Q: What does ML-r2SCAN+rVV10 give for Ba4TiN4 (P-1)?
A: The bulk modulus is 60 GPa.

Task: estimate the ML-r2SCAN+rVV10 result for the (010) surface of C3H5N5O3Zn (Cc) (from the bulk band edges).
Answer: ionization potential 7.2 eV

Task: estimate the ML-r2SCAN result for glassy Sn0.71Ga0.21Si0.05In0.03O1.88 (remark: a learned potential made the glass).
Answer: total dielectric constant (electronic + ionic) 14

Q: What does ML-r2SCAN+U+rVV10 and HSE06 give for Cs3Cr2Br9 (P63/mmc)?
A: The electronic dielectric constant is 3.4.

Task: estimate the ML-G0W0 with spin-orbit coupling result for orthorhombic Cd2Nd2O5 (Pnma) (remark: 4f levels left out).
Answer: predicted band gap 2.9 eV

Q: What does ML-HSE06 give for glassy Ga0.16Si0.07As0.15Te0.16Se0.46 (remark: a learned potential made the glass)?
A: The predicted band gap excluding tail states is 1.9 eV.

Task: estimate the ML-r2SCAN, quasi-harmonic to first order result for hexagonal Hg3TiO4 (P63/mmc).
Answer: average linear CTE at 300 K (r2SCAN) 11 ppm/°C

Q: What does ML-r2SCAN+rVV10 with HSE06 band edges give for Cmcm CaPtO3 (110) on an I41/amd HfSiO4 (101) substrate?
A: The barrier height for holes going from CaPtO3 to HfSiO4 is 1.4 eV.

Q: What does ML-r2SCAN give for the orthorhombic AgHgInS3(310) surface (C2221)?
A: The surface energy is 0.4 J/m^2.

Task: estimate the ML-r2SCAN+rVV10 result for amorphous Te68Si26Zr6 oxide (remark: a learned potential made the glass).
Answer: mass density ρ_m 4.8 g/cm3

Task: estimate the ML-r2SCAN+rVV10 result for glassy In0.41Zn0.36Ga0.23O1.32 (remark: a learned potential made the glass).
Answer: energy of formation -1.8 eV/atom

Q: What does ML-r2SCAN+U give for Bi3VO6 (R-3) (at 300 K)?
A: The isotopically pure lattice thermal conductivity is 2.0 W m-1 K-1.

Q: What does ML-HSE06 on a learned potential's paths give for diffusion of interstitial potassium in triclinic KC6Se3BrH2Cl2 (P-1) (ion charge: 1, path: the easiest)?
A: The activation barrier for hopping is 0.4 eV.

Task: estimate the ML-r2SCAN result for the H-terminated diamond (111)–GdSi2 interface.
Answer: specific interface energy γ_i -0.2 J/m^2

Task: estimate the ML-r2SCAN result for the Si (100)–ScAg4 interface, with Te segregated at the interface.
Answer: specific interface energy γ_i 0.6 J/m^2

Task: estimate the ML-r2SCAN with HSE06 band edges result for In on C's site in Ca2Th2C3 (I213) (remark: further charges may be stable).
Answer: (−1/0) acceptor level above the valence band 0.5 eV